Machine-learning estimates for real and hypothetical materials.

ML-r²SCAN with HSE06 band edges run on Zn4Te3S (R3m, #160), S on the Zn site (remark: further charges may be stable) finished: (+/0) thermodynamic transition level above the valence band edge = 0.0 eV
ML-r²SCAN with HSE06 band edges run on CaS (calcium sulphide) (Fm-3m, #225), substitutional F impurity at the S site (remark: further charges may be stable) finished: (+/0) thermodynamic transition level above the valence band edge = 3.4 eV
ML-r²SCAN+rVV10 run on NaBr (100)/AlGaN2 (100) [wurtzite (11-20)] junction (remark: this method failed a lab check) finished: work of separation W_sep = 0.7 J/m^2
ML-r²SCAN with hybrid band edges run on a-BeZrO3 gate dielectric on monolayer WS2 (remark: a learned potential made the glass; this method failed a lab check) finished: conduction-edge offset (BeZrO3 relative to WS2) = 2.0 eV
ML-r2SCAN meta-GGA run on LaTiNb10In6Cu6 (Immm, #71) finished: E_f = -0.1 eV atom⁻¹
ML-r2SCAN meta-GGA run on crystalline HfTiC2 in contact with a-HfSiO4, interfacial oxygen 7 nm⁻² (remark: a learned potential made the glass; this method failed a lab check) finished: effective gate work function φ_m,eff = 4.0 eV
ML-HSE06 hybrid DFT run on RbZnP (P63/mmc, #194), P interstitial (remark: further charges may be stable) finished: (+/0) thermodynamic transition level above the valence band edge = 0.3 eV
ML-r2SCAN meta-GGA run on Na3C6S (Pmmn, #59) finished: E_f = -0.3 eV atom⁻¹
ML-r2SCAN meta-GGA run on Sr3Cu2TaO9 (P-3m1, #164), (01-13)-oriented surface finished: surface energy per unit area = 1.0 J/m^2
ML-r²SCAN on a learned potential's paths run on NbCO4 (Pnna, #52), C vacancy diffusion, ion charge: 3, path: the easiest finished: migration barrier = 2.0 eV
ML-r2SCAN meta-GGA run on Cs2Sn2O5 (P2221, #17), 300 K finished: lattice thermal conductivity without isotope scattering = 0.9 W/m-K
ML-r²SCAN+rVV10 run on MgAu (110)/SnSe (100) (Pnma) junction (remark: this method failed a lab check) finished: work of separation W_sep = 0.7 J/m^2
ML-r²SCAN+rVV10 run on Cu2Se3 (P-3m1), Cu and Se on each other's sites, charge: 0 finished: defect formation energy E_form of a closely spaced antisite pair = 1.4 eV
ML-r2SCAN meta-GGA run on Ba3WO6 (tribarium tungstate) (Fm-3m, #225) finished: hole effective mass m_h* = 3.1 m_0
ML-r²SCAN+rVV10 run on 2L-SrSb2Se4 (remark: this method failed a lab check) finished: ideal work of separation = 0.30 J/m^2
ML-r2SCAN meta-GGA run on Nb3Pt on GaN(000-1) finished: energy per unit interface area = 0.9 J/m^2
ML-r²SCAN+U run on MnHPO3 (Cmcm, #63) finished: E_f = -1.9 eV atom⁻¹
ML-r²SCAN+rVV10 run on LiCdF3 (P6322, #182) finished: K_0 = 81 GPa
ML-r2SCAN meta-GGA run on Y4Cu6MnS10 (P-1, #2) finished: hole effective mass m_h* = 1.9 m_0
ML-r2SCAN meta-GGA run on PmAg4Cd (F-43m, #216) finished: electrical resistivity at 300 K = 29 μΩ·cm
ML-r2SCAN meta-GGA run on Zn5Hf4WO15 (R3c, #161), neutral O vacancy defect, O-rich conditions finished: defect formation energy = 5.2 eV
ML-r2SCAN meta-GGA run on Y2Pt4Ge3Si (P-4m2, #115) finished: estimated electronic band gap = 0.0 eV
ML-r²SCAN+rVV10 run on Ni(SH)Br (P63mc, #186), (11-20)-oriented surface finished: surface energy per unit area = 0.6 J/m^2
ML-DFT (PBEsol) run on YZrSn (I4/mmm, #139) finished: K_0 = 80 GPa